Calculated results with some random noise added

rhombohedral LiTaO3 (R3c), P hopping between interstitial positions, q = +3
functional: approximate HSE06
migration barrier (within the (0 0 1) plane): 3.76 eV

bulk 2H-MoS2 (P6_3/mmc), Ge hopping between interstitial positions, q = +2
functional: approximate r2SCAN
remark: r2SCAN's barrier changed by -0.16 eV from the smaller supercell to the larger, so it may not be converged in the cell's size
migration barrier (within the (0 0 1) plane): 1.37 eV